Machine-learning estimates for possibly hypothetical materials:

Compound, Method, E_c − E_F at the interface [eV]
W(110) deposited on NaF(001), ML-r2SCAN+rVV10 with HSE06 band edges, 3.42
Sb(0001) on LaScO3(010) (orthorhombic perovskite structure), ML-r2SCAN+rVV10 with HSE06 band edges, 2.94
Sn(100) on HfSiO4(100) (zircon structure), ML-r2SCAN+rVV10 with HSE06 band edges, 2.50
TiAl(101) on ZnWO4(010) (wolframite structure), ML-r2SCAN+rVV10 with HSE06 band edges, 0.35
Sn(100) deposited on LaAlO3(10−14), ML-r2SCAN+rVV10 with HSE06 band edges, 1.38
Sn(100) deposited on Si-terminated La2SiO5(010), ML-r2SCAN+rVV10 with HSE06 band edges, 2.24
Ir(001) on Sr-ended SrSnO3(010) (orthorhombic perovskite structure), ML-r2SCAN+rVV10 with HSE06 band edges, 0.65
Zn(0001) deposited on NaTaO3(120), ML-r2SCAN+rVV10 with HSE06 band edges, -0.02
Sc(0001) deposited on Y2O3(110), ML-r2SCAN+rVV10 with HSE06 band edges, 1.06
Ir(001) on LaAlO3(11−20) (rhombohedral perovskite structure), ML-r2SCAN+rVV10 with HSE06 band edges, 2.15
Cu(001) deposited on KBr(110), ML-r2SCAN+rVV10 with HSE06 band edges, 2.07
Cr(110) on BeO(11−20) (wurtzite structure), ML-r2SCAN+rVV10 with HSE06 band edges, 4.85
RuAl(110) on Si3N4(0001) (α-silicon nitride structure), ML-r2SCAN+rVV10 with HSE06 band edges, 3.99
RuAl(110) deposited on LaPO4(010), ML-r2SCAN+rVV10 with HSE06 band edges, 3.46
Co(0001) deposited on SrHfO3(001), ML-r2SCAN+rVV10 with HSE06 band edges, 1.97
Pt3Sn(111) deposited on LiF(001), ML-r2SCAN+rVV10 with HSE06 band edges, 6.44